Estimated by a model fitted to DFT

I41md NbP(001) on Fd-3m MgCu2(110) | ML-r2SCAN+rVV10 | ideal work of separation 3.88 J/m2
V$_6$Si$_5$ (110) grown on CaMg$_2$Sb$_2$ (10$\bar{1}$1) | ML-r2SCAN+rVV10 (remark: this method failed a lab check: work of separation) | ideal work of separation 1.41 J/m2
W$_2$C (101) grown on Ti$_2$GaC (0001) | ML-r2SCAN+rVV10 | ideal work of separation 4.8 J/m2
Fe (111) grown on hexagonal YSi$_2$ (11$\bar{2}$0) | ML-r2SCAN+rVV10 | ideal work of separation 3.69 J/m2